Calculated results with some random noise added

| formula | symmetry | case | theory | binding energy of the -1 complex [eV] |
|---|---|---|---|---|
| monoclinic HfO2 | P21/c | nearest-neighbour pair of the La-on-Hf substitution and substitutional Zr on the Hf site | approximate HSE06 | -0.05 |